Surrogate-model predictions

## 3C-silicon carbide (space group F-43m), pair made of potassium substituting for silicon and boron substituting for silicon
ML-predicted DFT-HSE06 results
remark: shallow levels aren't counted
(2-/3-) thermodynamic transition level below the conduction band edge: 0.25 eV

## baddeleyite-type hafnium oxide, pair made of interstitial carbon and fluorine substituting for oxygen
ML-estimated DFT-HSE06 results
E$_b$ (positive = bound) for F$_{O}^{+}$ + C$_{i}^{2-}$ ⇌ (F$_{O}$–C$_{i}$)$^{-}$: 0.98 eV

## hexagonal boron nitride, pair made of interstitial lithium and a nitrogen-on-boron antisite defect
surrogate DFT-HSE06 results
remark: shallow levels aren't counted
(-/2-) thermodynamic transition level below the conduction band edge: 0.04 eV

## m-zirconia, pair made of zinc substituting for zirconium and germanium substituting for zirconium
ML-estimated DFT-HSE06 results
remark: shallow levels aren't counted
(0/2-) thermodynamic transition level above the valence band edge: 1.36 eV

## diamond cubic Si (space group Fd-3m), N on Si's site next to interstitial Fe
ML-DFT-HSE06 results
E$_b$ (positive = bound) for N$_{Si}^{0}$ + Fe$_{i}^{0}$ ⇌ (N$_{Si}$–Fe$_{i}$)$^{0}$: 1.31 eV

## beta-silicon nitride, pair made of interstitial hydrogen and zinc substituting for silicon
ML-estimated DFT-HSE06 results
E$_b$ (positive = bound) for neutral defects: 4.58 eV

## HZO (space group Pc), pair made of interstitial nitrogen and lanthanum substituting for hafnium, an ordered alloy
ML-estimated DFT-HSE06 results
E$_b$ (positive = bound) for Fermi level at the host's own trapped hole's level: -0.38 eV

## alpha-alumina, pair made of rhenium substituting for aluminum and rhenium substituting for aluminum
ML-predicted DFT-HSE06 results
E$_b$ (positive = bound) for Re$_{Al}^{-}$ + Re$_{Al}^{0}$ ⇌ (Re$_{Al}$–Re$_{Al}$)$^{-}$: 1.58 eV